ML-r2SCAN with HSE06's shift gives amorphous Si56Co40Ti4 oxide (remark: a learned potential made the glass; this method failed a lab check) an estimated Tauc-plot optical bandgap of 4.4 eV. ML-r2SCAN with HSE06's shift gives amorphous lanthanum hafnium zirconium oxynitride (La₀.₅₁Hf₀.₃₉Zr₀.₁O₀.₇₈₃N₀.₆₄₁) (remark: a learned potential made the glass; this method failed a lab check) an estimated Tauc-plot optical bandgap of 3.1 eV. ML-r2SCAN with HSE06's shift gives amorphous Te₀.₈₆Ge₀.₁₁P₀.₀₃ (remark: a learned potential made the glass; this method failed a lab check) an estimated Tauc-plot optical bandgap of 0.5 eV. ML-r2SCAN with HSE06's shift predicts that amorphous Si₀.₇₁Al₀.₂₁Ti₀.₀₈O₁.₉ (remark: a learned potential made the glass; this method failed a lab check) has an estimated Tauc-plot optical bandgap of 4.7 eV. ML-r2SCAN with HSE06's shift predicts that amorphous Si56Al44 oxynitride with 34% N (remark: a learned potential made the glass; this method failed a lab check) has an estimated Tauc-plot optical bandgap of 5.4 eV. ML-r2SCAN with HSE06's shift predicts that amorphous aluminum silicon boron oxynitride (Al₀.₈Si₀.₁₅B₀.₀₅O₀.₆N₀.₆₅) (remark: a learned potential made the glass; this method failed a lab check) has an estimated Tauc-plot optical bandgap of 4.5 eV. ML-r2SCAN with HSE06's shift gives amorphous Sn58Ga34Sb8 oxide (remark: a learned potential made the glass; this method failed a lab check) an estimated Tauc-plot optical bandgap of 2.4 eV. ML-r2SCAN with HSE06's shift gives amorphous Pb₀.₄₅Ba₀.₃₆Bi₀.₁₉O₁.₁ (remark: a learned potential made the glass; this method failed a lab check) an estimated Tauc-plot optical bandgap of 2.6 eV. ML-r2SCAN with HSE06's shift predicts that amorphous hafnium lanthanum zirconium aluminum oxynitride (Hf₀.₅₄La₀.₂₉Zr₀.₁₃Al₀.₀₄O₀.₈₈N₀.₆₃₇) (remark: a learned potential made the glass; this method failed a lab check) has an estimated Tauc-plot optical bandgap of 3.3 eV. ML-r2SCAN with HSE06's shift gives amorphous Si₀.₄₈Ti₀.₄₅Ta₀.₀₇O₂.₀₄ (remark: a learned potential made the glass; this method failed a lab check) an estimated Tauc-plot optical bandgap of 4.5 eV. ML-r2SCAN with HSE06's shift predicts that amorphous P₀.₅₂Ti₀.₄₈O₂.₂₆ (remark: a learned potential made the glass; this method failed a lab check) has an estimated Tauc-plot optical bandgap of 4.2 eV. ML-r2SCAN with HSE06's shift gives amorphous Se₀.₅₇Sb₀.₂₈Ge₀.₁₅ (remark: a learned potential made the glass; this method failed a lab check) an estimated Tauc-plot optical bandgap of 1.2 eV. ML-r2SCAN with HSE06's shift gives amorphous Sn43Mg28Ge25Mo4 oxide (remark: a learned potential made the glass; this method failed a lab check) an estimated Tauc-plot optical bandgap of 3.2 eV. ML-r2SCAN with HSE06's shift predicts that amorphous Hf₀.₂₇Ba₀.₂₅Y₀.₂₅Si₀.₂₃O₁.₆₃ (remark: a learned potential made the glass; this method failed a lab check) has an estimated Tauc-plot optical bandgap of 5.7 eV. ML-r2SCAN with HSE06's shift predicts that amorphous As36Se50Si14 (remark: a learned potential made the glass; this method failed a lab check) has an estimated Tauc-plot optical bandgap of 1.7 eV. ML-r2SCAN with HSE06's shift gives amorphous Hf₀.₅₂Sr₀.₃₅Nb₀.₁₃O₁.₇₂ (remark: a learned potential made the glass; this method failed a lab check) an estimated Tauc-plot optical bandgap of 4.8 eV.